{"compound": "largely disordered NbZn/Al2O3 interface, with 2 interfacial O atoms per nm²", "method": "ML-r2SCAN meta-GGA", "remark": "a learned potential made the glass; this method failed a lab check", "effective work function [eV]": 4.1}
{"compound": "NiSi on amorphous HfSiO4", "method": "ML-r2SCAN meta-GGA", "remark": "a learned potential made the glass; this method failed a lab check", "effective work function [eV]": 4.5}